Learned estimates of DFT results for known or invented materials

Q: What does ML-r2SCAN+rVV10 give for MgNd5Te8 (I-4, #82)?
A: The θ_D is 207 K.

Task: estimate the ML-r²SCAN result for Ti3W2 (R-3m, #166).
Answer: optical reflectivity R at 633 nm 54 %

Q: What does ML-r²SCAN give for Mg8IrSn2 (C2/m)?
A: The ħω of the lowest plasmon is 13 eV.

Q: What does ML-r²SCAN give for Bi2MgSiO6 (R3, #146)?
A: The max. energy harvesting FoM is 46.1 GPa.